# Predictions of a model fitted to DFT for real and hypothetical materials

When monoclinic CaSi2O4·2H2O [C2/c] is calculated with ML-r2SCAN+rVV10 (remark: without LO-TO splitting), the top optical phonon is 3690 cm⁻¹. We ran ML-r2SCAN+rVV10 on monoclinic Bi2CaF12 [C2] (remark: without LO-TO splitting) and found that its top optical phonon is 614 cm⁻¹. When monoclinic SnGe3Se4 [Pm] is calculated with ML-r2SCAN+rVV10 (remark: without LO-TO splitting), the top optical phonon is 232 cm⁻¹. We ran ML-r²SCAN on monoclinic Sn2Sc2BaO8 [C2/c] (remark: without LO-TO splitting) and found that its top optical phonon is 698 cm⁻¹. When Sr3MnO5 [Immm] is calculated with ML-r2SCAN+U (remark: without LO-TO splitting), the top optical phonon is 641 cm⁻¹. When tetragonal NaGeBO4 [I-4] is calculated with ML-r²SCAN (remark: without LO-TO splitting), the top optical phonon is 1010 cm⁻¹. When orthorhombic MnLiP [Pbam] is calculated with ML-r²SCAN (remark: without LO-TO splitting), the top optical phonon is 399 cm⁻¹. When triclinic MnLi5O4 [P-1] is calculated with ML-r2SCAN+U+rVV10 (remark: without LO-TO splitting), the top optical phonon is 683 cm⁻¹. When orthorhombic ScZnLa2O5 [Cmc21] is calculated with ML-r²SCAN (remark: without LO-TO splitting), the top optical phonon is 568 cm⁻¹. We ran ML-r2SCAN+rVV10 on monoclinic Tl2SHCl [P21/m] (remark: without LO-TO splitting) and found that its top optical phonon is 2157 cm⁻¹. We ran ML-r2SCANh on monoclinic BaSCNBr [P21/m] (remark: without LO-TO splitting) and found that its top optical phonon is 2138 cm⁻¹. We ran ML-r²SCAN on triclinic CdTiRb2Se2O8 [P1] (remark: without LO-TO splitting) and found that its top optical phonon is 871 cm⁻¹. When orthorhombic sulfur trioxide [Cmcm] is calculated with ML-r²SCAN (remark: without LO-TO splitting), the top optical phonon is 1445 cm⁻¹. When MgCa2O3 [Cmmm] is calculated with ML-PBEsol+U (remark: without LO-TO splitting), the top optical phonon is 516 cm⁻¹. When triclinic InAg2SrF8 [P-1] is calculated with ML-r²SCAN (remark: without LO-TO splitting), the top optical phonon is 458 cm⁻¹. We ran ML-r2SCANh on triclinic NpHf2K4IO12 [P-1] (remark: without LO-TO splitting) and found that its top optical phonon is 833 cm⁻¹. When NaSi3Bi2As2Pd6 [R3m] is calculated with ML-r2SCAN+rVV10 (remark: without LO-TO splitting), the top optical phonon is 372 cm⁻¹. We ran ML-r²SCAN on orthorhombic Bi2Pt2NbZr [Pmn21] (remark: without LO-TO splitting) and found that its top optical phonon is 208 cm⁻¹. When orthorhombic Pt2DyLiNa [Cmmm] is calculated with ML-r²SCAN (remark: without LO-TO splitting), the top optical phonon is 350 cm⁻¹. When rhombohedral Cu3MnP2 [R-3m] is calculated with ML-r²SCAN (remark: without LO-TO splitting), the top optical phonon is 377 cm⁻¹. We ran ML-r²SCAN on Ga5P3Se3 [Pmm2] (remark: without LO-TO splitting) and found that its top optical phonon is 384 cm⁻¹. We ran ML-r2SCAN+rVV10 on Ga2TeSeS [Cc] (remark: without LO-TO splitting) and found that its top optical phonon is 371 cm⁻¹. When orthorhombic zinc dicyanamide [C222] is calculated with ML-r²SCAN (remark: without LO-TO splitting), the top optical phonon is 2436 cm⁻¹. When Ac2ScGaO6 [P21/c] is calculated with ML-r²SCAN (remark: without LO-TO splitting), the top optical phonon is 685 cm⁻¹.